These calculated values have been blurred a little, so none is exact.

If approximate r2SCAN+rVV10 with HSE06 band edges is used for Fe(110) on Ta2O5(100) (remark: this method failed a lab check: a barrier's change between two metals on one substrate), the resulting hole barrier is 3.63 eV.
For the WSi2(110)/monolayer WS2 contact (remark: this method failed a lab check: a barrier's change between two contacts, against spectra), we find the approximate r2SCAN+rVV10 with HSE06 band edges hole barrier to be about 1.5 eV.
Q: What is the approximate r2SCAN+rVV10 with HSE06 band edges hole barrier for Pm-3m ErMg(100) on P-4m2 AlInAs2(001) [zincblende (100)] (remark: this method failed a lab check: a barrier's change between two metals on one substrate; 4f levels left out)? A: about 0.80 eV.
For reference, the approximate r2SCAN with HSE06 band edges hole barrier for a film of Hf3Ge2 on c-BN(110) (remark: this method failed its lab check) is about 2.49 eV.
The hole barrier for an a-AlO0.6N0.6 gate dielectric on GaN (remark: a learned potential made the glass), according to approximate r2SCAN with hybrid band edges, is about -0.09 eV.
Checked the approximate r2SCAN with HSE06 band edges hole barrier for a film of RuB2 on CdS(10-10) (remark: this method failed its lab check) and got about 1.99 eV.
For the hole barrier for the interface between largely disordered W3La and a-HfO2 (remark: a learned potential made the glass; doubtful), the approximate r2SCAN with HSE06 band edges value is 4.6 eV.
[approximate r2SCAN with HSE06 band edges] The hole barrier for a film of ErZn12 on AlN(000-1) (remark: this method failed its lab check; 4f levels left out) is about 2.18 eV.
Note on the Pd(111)/monolayer antimonene contact (remark: this method failed a lab check: a barrier's change between two contacts, against spectra): hole barrier with approximate r2SCAN+rVV10 with HSE06 band edges is 0.7 eV.
With the approximate r2SCAN with HSE06 band edges functional, the hole barrier for Ru on AlGaN2(10-10) (remark: this method failed its lab check) works out to 2.54 eV.
The approximate r2SCAN with HSE06 band edges number for the hole barrier of a film of PdCu on AlGaSb2(001) (remark: this method failed its lab check) is about 0.55 eV.
The approximate r2SCAN with HSE06 band edges prediction for the hole barrier of the interface between AgW and a-HfO2 (remark: a learned potential made the glass; doubtful) is 4.12 eV.
